Values estimated by a neural network for materials that may not exist (not first-principles results):

Compound	Theory	Ec − EF at the interface [eV]
Ca-terminated CaSnO3(010)/TiN(001) interface	ML-r2SCAN+rVV10 with HSE06 band edges	-0.2
HfGeO4(001)/Pd(111) interface	ML-r2SCAN+rVV10 with HSE06 band edges	2.3
baddeleyite-type HfO2(001)/Co(0001) interface	ML-r2SCAN+rVV10 with HSE06 band edges	1.8
baddeleyite-type HfO2(001)/TiN(001) interface	ML-r2SCAN+rVV10 with HSE06 band edges	1.2
ZrSiO4(100)/Rh(111) interface	ML-r2SCAN+rVV10 with HSE06 band edges	2.5
PbWO4(101)/Ag(111) interface	ML-r2SCAN+rVV10 with HSE06 band edges	1.9
Ti(0001) on SnO2(110) (rutile structure)	ML-r2SCAN+rVV10 with HSE06 band edges	-0.4
LaScO3(100)/Ni(111) interface	ML-r2SCAN+rVV10 with HSE06 band edges	2.4
Pd(001) on Ti-ended CaTiO3(010) (orthorhombic perovskite structure)	ML-r2SCAN+rVV10 with HSE06 band edges	1.0
Li2O(110)/Cr(110) interface	ML-r2SCAN+rVV10 with HSE06 band edges	2.8
In(101) on Ga2O3(01−12) (corundum structure)	ML-r2SCAN+rVV10 with HSE06 band edges	0.9
Nb(110) on MgWO4(010) (wolframite structure)	ML-r2SCAN+rVV10 with HSE06 band edges	0.5